These calculated values have been blurred a little, so none is exact.

The table lists the approximate PBE0 pair binding energy (La_Hf[-] + W_Hf[-] → (La_Hf–W_Hf)[2-], energy cost of separating the pair) for the W_Hf–La_Hf pair in ordered Hf0.5Zr0.5O2 (No. 7, an ordered alloy) as 0.1 eV.
With the approximate PBE0 functional, the metastable charge-state transition level (-/0) referenced to the VBM for C on O's site next to Mg on Hf's site in monoclinic HfO2 (P21/c) works out to about 3.3 eV.
According to approximate HSE06 hybrid DFT, the pair binding energy (Sb_Ge[+] + Si_Ge[0] → (Sb_Ge–Si_Ge)[+], energy cost of separating the pair) for Sb on Ge's site next to Si on Ge's site in rutile GeO2 (P42/mnm) equals about 0.16 eV.
The approximate HSE06 hybrid DFT prediction for the maximum saddle-point energy of jumps in which the solute moves of vacancy-assisted diffusion of substitutional chlorine on oxygen sites in rutile GeO2 (triply positive) (remark: The guest and the vacancy have formal charges of one sign, so they may repel, and be kept together only by the definition) is 0.8 eV.
